Within ML-r²SCAN, RbY2Se6Al14Te2 [P-6m2] is found to have a ΔH_f of -0.71 eV atom⁻¹.

Within ML-HSE, indium hafnium tantalum oxide (InHfTaO₆) [No. 14] is found to have a ΔH_f of -2.82 eV atom⁻¹.

neodymium protactinium silicide (NdPaSi₂) [No. 141] was studied in ML-HSE, where its ΔH_f equals -0.69 eV atom⁻¹.

Within ML-r²SCAN, the Sc-Ga-Pd-Zn compound Sc₄GaPd₂Zn [No. 166] is found to have a ΔH_f of -0.72 eV atom⁻¹.

Tl₂NiGeO₅ [No. 1] was studied in ML-r2SCAN+U, where its ΔH_f equals -1.23 eV atom⁻¹.

the Mg-Ru-Al compound Mg₅Ru₄Al₄ [No. 87] was studied in ML-r²SCAN, where its ΔH_f equals -0.30 eV atom⁻¹.

Within ML-r2SCAN+U, cobalt tin oxide (Co₃SnO₈) [No. 186] is found to have a ΔH_f of -1.11 eV atom⁻¹.

Within ML-r²SCAN, NaMg3(CO3)4 [R32] is found to have a ΔH_f of -2.03 eV atom⁻¹.

Within ML-r2SCAN+U, NiPtO3 [P-1] is found to have a ΔH_f of -0.87 eV atom⁻¹.

the Mg-Pd-Cd compound Mg₃Pd₈Cd [No. 160] was studied in ML-r²SCAN, where its ΔH_f equals -0.46 eV atom⁻¹.

Within ML-r²SCAN, the Hf-Nb-Au compound HfNbAu [No. 129] is found to have a ΔH_f of -0.36 eV atom⁻¹.

Within ML-r2SCAN+rVV10, promethium niobium bromide (PmNbBr₈) [No. 14] is found to have a ΔH_f of -1.43 eV atom⁻¹.

CsSbCO2F4 [P21/m] was studied in ML-r²SCAN, where its ΔH_f equals -2.24 eV atom⁻¹.

Within ML-r2SCANh, Rb7VO6 [P213] is found to have a ΔH_f of -1.75 eV atom⁻¹.

Within ML-r²SCAN, the Ti-Fe-Ni compound Ti₃FeNi₁₂ [No. 74] is found to have a ΔH_f of -0.33 eV atom⁻¹.

Within ML-HSE, tin oxide (Sn₅O₈) [No. 166] is found to have a ΔH_f of -1.43 eV atom⁻¹.